Approximate values: calculated results with some random noise added.

According to approximate LDA (Quantum ESPRESSO, on a learned potential's structure, grain ang: 16, mesh ang: 48), the E_seg per defect for the H-decorated Σ3(111) GB in Rh (interstitial position 1) equals 0.01 eV.
Our approximate LDA (VASP, on a learned potential's structure) estimate of the E_seg per defect for the Ru (101̄2) GB (2× supercell) with interstitial S (site 2) and a host vacancy (loose site) is -2.03 eV.
The entry for the S-doped Mo Σ3(112) grain boundary (interstitial site 2 plus the spacious substitutional site, 3-fold cell) records the approximate DFT (r2SCAN) E_seg per defect as about -0.9 eV.
The entry for a Σ11(113) CSL boundary in Rh decorated with B in interstice 1 and H in interstice 2 records the approximate DFT (r2SCAN) E_seg per defect as -0.3 eV.
Q: What is the approximate DFT (r2SCAN) E_seg per defect for the Σ19(331) GB of Rh with Si_i (site 2) + B_i (site 3) + B_Rh (loose site) + Si_Rh (tight site) in a 2× cell? A: about -0.45 eV.
Entry for a (11-21) grain boundary in Ru with C in hole 1: approximate r²SCAN (Ansatz, on a learned potential's structure, mesh ang: 32) E_seg per defect = about -1.1 eV.
System: a Σ11(113) CSL boundary in Rh decorated with P in interstice 1 and H in interstice 2; functional: approximate r²SCAN (VASP, on a learned potential's structure, coarse mesh); E_seg per defect: about -0.76 eV.
Entry for a Σ5(210) grain boundary in Cu with C at interstitial site 2 (2-fold supercell): approximate r²SCAN (Ansatz, on a learned potential's structure, coarse mesh) E_seg per defect = -1.11 eV.
According to approximate DFT (r2SCAN), the E_seg per defect for the S-doped Ru (112̄1) GB (interstitial positions 1 and 2 plus the large-volume and small-volume substitutional positions) equals about -1.88 eV.
In the approximate DFT (r2SCAN) description of a Σ11(113) grain boundary in Rh with H in hole 1 and H in hole 2, the E_seg per defect is -0.26 eV.
Approximate DFT (r2SCAN) predicts the E_seg per defect for a Σ13(510) grain boundary in Cu, second form, with its roomy atom taken out and its tight atom taken out to be about -1.23 eV.
For reference, the approximate r²SCAN (Ansatz, on a learned potential's structure, coarse mesh) E_seg per defect for Mo Σ11(332) GB + S (interstitial, site 2) is about -2.51 eV.
In this work, the E_seg per defect for a Σ5(310) GB in copper (second configuration) containing interstitial carbon at site 2 and substitutional sulfur at the compressed site at the approximate DFT (r2SCAN) level is -0.37 eV.
Entry for a Σ3(112) grain boundary in W with H at interstitial site 3 and substitutional P at the tight site: approximate HSE06 (VASP, on a learned potential's structure, coarse mesh) E_seg per defect = about -0.35 eV.
